# Properties predicted by machine learning for possibly hypothetical materials

When amorphous Ge28Se61S11 is calculated with ML-r²SCAN+D3 (remark: a learned potential made the glass), the estimated electronic gap not counting tail states is 1.8 eV.